Learned estimates of DFT results for real and hypothetical materials.

Ho2Mn2O7 (space group Fd-3m) by ML-r2SCAN => formation energy -2.98 eV/atom
Mg2 Sr1 (space group Pmma, No. 51) by ML-r2SCAN => shear modulus 14.7 GPa
Ta dissolved in Al at 450 K by ML-r2SCAN => free energy of segregation to grain boundaries -0.32 eV
Ge2 Ta1 Th1 (space group Pnma, No. 62) by ML-HSE06 => estimated band gap 0.00 eV
Si0.59375Ge0.375Sn0.03125/GaAs interface on a (001) GaAs substrate by ML-HSE06+SOC (remark: this method failed a lab check) => hole barrier from the first layer into the second 0.17 eV
Mg2Cd5Zn2S9 (space group C2) by ML-r²SCAN+rVV10 => estimated band gap 2.21 eV
(31-1)-oriented Au1 Nb1 Ni1 surface (space group C2/m, No. 12) by ML-RPBE => adsorption energy of S by RPBE -2.17 eV
non-crystalline silicon-boron-hydrogen (13 at.% Si, 67 at.% B and 20 at.% H, mass density 1.892 g cm⁻³) by ML-r2SCAN (remark: a learned potential made the glass) => static dielectric constant 11.9
MgSc8Ga10Ge (space group P63mc), Ga and Sc on each other's sites, charge: 0 by ML-r2SCAN => energy to exchange two nearby atoms 1.93 eV
Pd1 S2 (space group P63/mmc, No. 194), S–Pd exchange defect, charge: 0 by ML-r²SCAN+rVV10 => energy to exchange two nearby atoms 2.56 eV
Mg3 Te4 Zn1 (space group P1, No. 1), temperature: 300 K by ML-r2SCAN => isotopically pure lattice thermal conductivity 9.5 W/(m K)
Au1 Te6 V2 (space group P21/m, No. 11) by ML-r²SCAN+rVV10 => formation energy -0.32 eV/atom
amorphous Pt59Nb23W18 oxide by ML-r²SCAN+rVV10 (remark: a learned potential made the glass) => formation energy -1.88 eV/atom
Ge4 Hg3 (space group P-3m1, No. 164) by ML-r2SCAN => plasma frequency 4.82 eV
Hf5 La3 N10 Sc2 (space group C2/m, No. 12) by ML-r2SCAN => shear modulus 144 GPa
S1 Se1 Si1 (space group C2/m, No. 12), Sb_Se, growth conditions most conducive to defect formation by ML-r²SCAN+rVV10 with HSE06 band edges (remark: further charges may be stable) => formation energy with Fermi level in mid gap 1.64 eV